Estimated by a model fitted to DFT

crystal & theory & remark & work of separation [J/m²] \\
\hline
Fm-3m CoSi2 (110)/P4/mbm Hf3Si2 (100) & ML-r²SCAN+rVV10 & - & 3.75 \\
P-6m2 WC (10-10)/P6/mmm YSi2 (10-11) & ML-r²SCAN+rVV10 & - & 2.73 \\
Fm-3m NiSi2(111) on P63/m Nb3S4(10-10) & ML-r²SCAN+rVV10 & - & 1.64 \\
P63/mmc Mg (10-10)/Pnma NdRhO3 (100) & ML-r²SCAN+rVV10 & this method failed a lab check: work of separation & 3.21 \\
R-3m Y2C (10-14)/R-3c NdAlO3 (01-12) & ML-r²SCAN+rVV10 & this method failed a lab check: work of separation & 1.62 \\
Fm-3m Au (100)/Fm-3m Co2FeAl (100) & ML-r²SCAN+rVV10 & - & 3.99 \\
Fm-3m LaBi (100)/P63/mmc Tb (10-11) & ML-r²SCAN+rVV10 & - & 1.49 \\
I4/mmm ZrAl3 (001)/I-42m Cu2CdSnTe4 (001) & ML-r²SCAN+rVV10 & this method failed a lab check: work of separation & 1.31 \\
F-43m ZrCoBi (110)/Pm-3m K3OI (110) & ML-r²SCAN+rVV10 & - & 0.37 \\
I4/mmm ZrH2(101) on Pm-3m TiTc(100) & ML-r²SCAN+rVV10 & - & 4 \\
F-43m GaP (111)A/R-3 SbI3 (0001) & ML-r²SCAN+rVV10 & - & 0.51 \\
F-43m ZnS (111)B/Pnma YCuS2 (001) & ML-r²SCAN+rVV10 & - & 0.58 \\